Calculated results with some random noise added

When a pair made of a F-on-O substitution and a native O interstitial (F_O–O_i) in hexagonal lanthanum sesquioxide (P-3m1) is calculated with approximate HSE (remark: the host may rearrange around F_O–O_i(+1)), the binding energy (positive if they attract) (F_O(+1) + O_i(0) → F_O–O_i(+1)) is -0.31 eV.
We ran approximate HSE on a pair made of a Ge-on-Al substitution and a Zr-on-Al substitution (Ge_Al–Zr_Al) in aluminium nitride (AlN) and found that its binding energy (positive if they attract) (Ge_Al(+1) + Zr_Al(+1) → Ge_Al–Zr_Al(+2)) is -0.26 eV.
We ran approximate HSE on Mn on Ga's site next to O on N's site in wurtzite GaN (P63mc) and found that its binding energy (positive if they attract) (Fermi level at the conduction band's bottom) is 1.03 eV.
We ran approximate HSE on a pair made of a N-on-O substitution and a N-on-O substitution (N_O–N_O) in anatase titanium(IV) oxide (I41/amd) (remark: a level of N_O–N_O may be missing) and found that its binding energy (positive if they attract) (N_O(-1) + N_O(-1) → N_O–N_O(-2)) is 0.12 eV.
When a pair made of a Si-on-Sc substitution and a Sc-site vacancy (Si_Sc–V_Sc) in cubic scandium sesquioxide is calculated with approximate HSE, the binding energy (positive if they attract) (between neutral defects) is 4.69 eV.
When S on P's site next to S on P's site in zinc-blende GaP (F-43m) is calculated with approximate HSE, the binding energy (positive if they attract) (Fermi level at the valence band's top) is -0.2 eV.
When a pair made of a La-on-Al substitution and an Y-on-Al substitution (La_Al–Y_Al) in sapphire (aluminum(III) oxide) is calculated with approximate HSE, the binding energy (positive if they attract) (La_Al(0) + Y_Al(0) → La_Al–Y_Al(0)) is 0.13 eV.
When a pair made of a Sc-on-Hf substitution and a F interstitial defect (Sc_Hf–F_i) in monoclinic hafnium(IV) oxide (P21/c) is calculated with approximate HSE (remark: the host may rearrange around Sc_Hf–F_i(-1); Sc_Hf–F_i can rearrange into a lower defect; the host may rearrange around F_i(0); F_i can rearrange into a lower defect), the binding energy (positive if they attract) (Sc_Hf(-1) + F_i(0) → Sc_Hf–F_i(-1)) is 0.57 eV.
We ran approximate HSE on a pair made of a B-on-Be substitution and a Li-on-Be substitution (B_Be–Li_Be) in alpha-beryllium monoxide and found that its binding energy (positive if they attract) (B_Be(+1) + Li_Be(-1) → B_Be–Li_Be(0)) is 1.05 eV.
We ran approximate HSE on a pair made of antisite C on the Si sublattice and antisite Si on the C sublattice (C_Si–Si_C) in 4H-carborundum and found that its binding energy (positive if they attract) (Fermi level at mid-gap) is 2.39 eV.
We ran approximate HSE on a pair made of a substitutional Bi dopant and a substitutional Ga dopant (Bi_Si–Ga_Si) in elemental silicon (Si) and found that its binding energy (positive if they attract) (Fermi level at the conduction band's bottom) is 0.57 eV.
We ran approximate HSE on Al on Si's site next to La on Zr's site in ZrSiO4 (I41/amd) (remark: the host may rearrange around Al_Si–La_Zr(+1)) and found that its binding energy (positive if they attract) (Al_Si(+1) + La_Zr(0) → Al_Si–La_Zr(+1)) is 0.81 eV.
When an oxygen divacancy (V_O–V_O) in monoclinic zirconium(IV) oxide is calculated with approximate HSE, the binding energy (positive if they attract) (Fermi level at mid-gap) is -0.39 eV.
When a pair made of a La-on-Sr substitution and a Ti-site vacancy (La_Sr–V_Ti) in tetragonal strontium titanium trioxide is calculated with approximate HSE (remark: sensitive to the host's soft mode; the perfect host can distort, which the reference lacks; the host may rearrange around La_Sr–v_Ti(+1); La_Sr–v_Ti can rearrange into a lower defect; the host may rearrange around v_Ti(0); v_Ti can rearrange into a lower defect), the binding energy (positive if they attract) (La_Sr(+1) + v_Ti(0) → La_Sr–v_Ti(+1)) is -0.43 eV.
We ran approximate HSE on a pair made of a H interstitial defect and a H interstitial defect (H_i–H_i) in α-quartz silicon(IV) oxide and found that its binding energy (positive if they attract) (H_i(-1) + H_i(+1) → H_i–H_i(0)) is 3.88 eV.
We ran approximate HSE on Y on Hf's site next to Y on Zr's site in HfZrO4 (Pc) (an ordered alloy) (remark: the host may rearrange around Y_Hf–Y_Zr(+1); the host may rearrange around Y_Hf(+1)) and found that its binding energy (positive if they attract) (Y_Hf(+1) + Y_Zr(0) → Y_Hf–Y_Zr(+1)) is 1.18 eV.
When Y on Ca's site next to a vacancy of F in CaF2 (Fm-3m) is calculated with approximate HSE, the binding energy (positive if they attract) (between neutral defects) is 1.45 eV.
When a pair made of a C-on-N substitution and a C-on-N substitution (C_N–C_N) in beta-trisilicon tetranitride is calculated with approximate HSE, the binding energy (positive if they attract) (Fermi level at mid-gap) is 0.47 eV.
We ran approximate HSE on Cl on S's site next to Nb on Mo's site in 2H-MoS2 (P63/mmc) and found that its binding energy (positive if they attract) (Cl_S(0) + Nb_Mo(-1) → Cl_S–Nb_Mo(-1)) is -0.05 eV.
When the S–vacancy pair (S_C–V_C) in diamond (carbon) is calculated with approximate HSE, the binding energy (positive if they attract) (S_C(0) + v_C(-2) → S_C–v_C(-2)) is 9.68 eV.
When a pair made of a Zr-on-Ga substitution and an O-site vacancy (Zr_Ga–V_O) in beta-gallium sesquioxide (C2/m) is calculated with approximate HSE, the binding energy (positive if they attract) (between neutral defects) is -0.07 eV.
When a pair made of a N-on-P substitution and a S-on-P substitution (N_P–S_P) in indium monophosphide (InP) is calculated with approximate HSE, the binding energy (positive if they attract) (Fermi level at mid-gap) is 0.46 eV.
We ran approximate HSE on a pair made of a Zn-on-In substitution and a F interstitial defect (Zn_In–F_i) in c-diindium trioxide (remark: Zn_In–F_i(+1) can rearrange into a lower defect; Zn_In–F_i can rearrange into a lower defect; the host may rearrange around Zn_In(+1); F_i can rearrange into a lower defect) and found that its binding energy (positive if they attract) (Zn_In(+1) + F_i(0) → Zn_In–F_i(+1)) is 0.46 eV.
We ran approximate HSE on a pair made of a Cl-on-S substitution and a H interstitial defect (Cl_S–H_i) in 2H-tungsten(IV) sulfide (P63/mmc) and found that its binding energy (positive if they attract) (Cl_S(+1) + H_i(+1) → Cl_S–H_i(+2)) is -0.31 eV.
When a pair made of a P-on-Si substitution and a Ge-site vacancy (P_Si–V_Ge) in zinc blende SiGe (an ordered alloy) is calculated with approximate HSE (remark: P_Si–v_Ge(-1) can rearrange into a lower defect; P_Si(+1) can rearrange into a lower defect; v_Ge(-2) can rearrange into a lower defect), the binding energy (positive if they attract) (P_Si(+1) + v_Ge(-2) → P_Si–v_Ge(-1)) is 2.06 eV.
When a pair made of an Ag-on-Zn substitution and a native Zn interstitial (Ag_Zn–Zn_i) in zinc monoxide (ZnO) is calculated with approximate HSE, the binding energy (positive if they attract) (between neutral defects) is 3.45 eV.
When a pair made of a Mg-on-Ga substitution and a Zn-on-Ga substitution (Mg_Ga–Zn_Ga) in gallium monoarsenide (GaAs) is calculated with approximate HSE (remark: Mg_Ga–Zn_Ga(-1) may not be converged), the binding energy (positive if they attract) (Mg_Ga(-1) + Zn_Ga(-1) + h⁺ → Mg_Ga–Zn_Ga(-1)) is 0.31 eV.
When a pair made of a Li-on-Mg substitution and a Li-on-Mg substitution (Li_Mg–Li_Mg) in magnesium monoxide (MgO) is calculated with approximate HSE, the binding energy (positive if they attract) (Li_Mg(0) + Li_Mg(0) → Li_Mg–Li_Mg(0)) is 0.59 eV.